Estimates, from a fitted model

Columns: ML-estimated compression modulus [GPa]; ML-estimated formation enthalpy [eV/at.]; ML-estimated highest Raman-active frequency [cm-1]
EuO4S = 76 -2.55 1080
Gd0.99Ga0.01Pd3B0.44 (space group Pm-3m) = 146 -0.80 378
F3NSrZn2 = 81 -2.32 641
CeRuGa0.99Ge0.01 = 95 -0.65 253
Co8.7Fe0.3S8 = 113 -0.50 367
Mn0.99Co0.01 = 128 -0.07 305
Sc0.97Zr0.1F3.03 = 68 -4.16 595
Cr0.1Fe0.9N = 183 -0.25 687
MgSbIr = 123 -0.46 263
SrMn0.93Zn0.07Sb2 = 42.4 -0.69 198
BaCsCuF6K = 37.8 -3.03 542
BeCl2O4 = 18.0 -0.63 1136
CMnN3 = 76 -0.02 2126
Yb0.091Ce0.819Ir4Sb11.97 = 104 -0.46 224
In5SiP = 46.1 -0.09 332
C2NiO7Pd = 104 -1.21 1462
As0.31P0.69 = 29.5 -0.04 443
Mn0.91Co0.09NiGe = 120 -0.32 306
TiP0.8N0.2O4 (space group Cmcm) = 86 -2.81 1298
As2LiOs2 = 135 -0.22 383
NO6Sb3 = 64 -1.29 1101
GaRhS = 127 -0.74 369
Fe0.8742Y0.0558O = 161 -1.63 566
Cr2S8Sn = 26.6 -0.55 456